ErGa2 on Si(110) by ML-r2SCAN with HSE06 band edges (remark: this method failed a lab check; 4f levels left out) -> n-type barrier height 0.43 eV
a-Si0.9Ta0.1O1.76N0.2 on Si by ML-r2SCAN with hybrid band edges (remark: a learned potential made the glass; this method failed a lab check) -> CBO (Si0.9Ta0.1O1.76N0.2 relative to Si) 2.23 eV
erbium vanadium oxide (ErV3O9) (space group C2/c) by ML-DFT-r2SCAN -> ε∞ 3.51
ordered Sr0.5Ca1.5Ge0.5Si0.5 (space group R-3m), (0001) face by ML-RPBE -> adsorption energy of CO calculated with the RPBE functional -0.64 eV
Ra7MgAs4OF2 (space group I4/mmm) by ML-r2SCAN+rVV10 -> electron effective mass m* 0.29 m0
cobalt ruthenium aluminum boride (Co15RuAl15B) (space group Pc) by ML-DFT-r2SCAN -> modulus of rigidity (G) 123 GPa
Sr2Mg3V3Cr2Se10 (space group P1) by ML-GW (G0W0 from r2SCAN) -> estimated energy band gap 0.93 eV
SnGe2O6 (space group C2), (021) surface by ML-DFT-r2SCAN -> surface energy 0.86 J m-2
Ba2Al2O5 (space group Ima2), Au on Al's site by ML-DFT-HSE06 (remark: further charges may be stable) -> charge-state transition level (+1/0) referenced to the VBM 0.58 eV
BaTeO4 (space group Pbcn), (010) face by ML-DFT-r2SCAN -> ionisation energy 5.62 eV
La4GaAl3N8 (space group P3121) by ML-DFT-HSE06 -> estimated energy band gap 3.30 eV
Ag3NbS4 (space group P-43m), interstitial H by ML-DFT-HSE06 (remark: further charges may be stable) -> charge-state transition level (0/-1) referenced to the VBM 1.82 eV
intermetallic NiHf3 (space group P4_2/mnm) by ML-DFT-r2SCAN -> B0 128 GPa
Ba3ZnB5O10(NO4) (space group P-1) by ML-DFT-r2SCAN -> low-frequency dielectric constant 8.2
a-HfSiO4 with a Ta3Ag overlayer by ML-DFT-r2SCAN (remark: a learned potential made the glass; this method failed a lab check) -> effective work function 4.06 eV
Au2GaBS4 (space group I-4) by ML-DFT-r2SCAN (remark: without LO-TO splitting) -> highest Γ-point phonon frequency 578 cm-1
cesium titanium sulfide (Cs2Ti2S9) (space group R3) by ML-r2SCAN+rVV10 -> enthalpy of formation -1.12 eV per atom
intermetallic Pd2CuSn (space group P4/mmm), (101) face by ML-DFT-r2SCAN -> surface energy 1.23 J m-2
yttrium aluminum silicide (Y2AlSi3) (space group Fmmm), (100) face by ML-RPBE -> adsorption energy of atomic carbon at the GGA-RPBE level 2.67 eV
Ac9Te2Se6O4 (space group Pmm2) by ML-DFT-HSE06 -> estimated energy band gap 0.00 eV
amorphous bismuth phosphorus scandium silicon oxide (Bi0.36P0.27Sc0.19Si0.18O1.86) by ML-r2SCAN+rVV10 (remark: a learned potential made the glass) -> density ρ 5.21 g/cm^3
crystalline Pd3Al on amorphous ZrO2 by ML-DFT-r2SCAN (remark: a learned potential made the glass; this method failed a lab check) -> effective work function 4.50 eV
amorphous tantalum silicon scandium lanthanum oxide (Ta0.35Si0.29Sc0.19La0.17O1.995) by ML-DFT-r2SCAN (remark: a learned potential made the glass) -> energy of formation per atom -3.22 eV per atom
molybdenum tantalum sulfide (MoTa5S2) (space group Pmm2) by ML-DFT-r2SCAN -> B0 187 GPa
TiN (001)/HfO2 (110) (polar orthorhombic hafnia structure) interface by ML-r2SCAN+rVV10 with HSE06 band edges -> n-type barrier height 2.04 eV
copper aluminum oxide (CuAlO2) (space group R-3m), Ga incorporated on the O sublattice (Ga_O), in the growth limit that most favours this defect by ML-r2SCAN with HSE06 band edges (remark: further charges may be stable) -> formation energy (EF = Eg/2) 7.47 eV
Y5Sn3 on AlN(0001) by ML-r2SCAN with HSE06 band edges (remark: this method failed a lab check) -> n-type barrier height 2.06 eV
InGaP (In fraction 0.125)/AlAsP (P fraction 0.75) interface, pseudomorphic on Ge(110) by ML-HSE06+SOC (remark: this method failed a lab check) -> CBO (AlAs0.25P0.75 − In0.125Ga0.875P) -0.29 eV
Sr4Sc13N21 (space group C2/m), neutral N vacancy, N-rich by ML-DFT-PBEsol -> ΔEf -0.34 eV
TbZrBe5Cd5Pt2 (space group P1) by ML-DFT-r2SCAN -> modulus of rigidity (G) 51 GPa
HgIn (01-12)/Cu3TaTe4 (100), coincidence cell 2 by ML-r2SCAN+rVV10 with HSE06 band edges (remark: this method failed a lab check) -> n-type barrier height 0.60 eV
Sc2GeTe4 (space group R-3m) by ML-DFT-r2SCAN -> low-frequency dielectric constant 53.4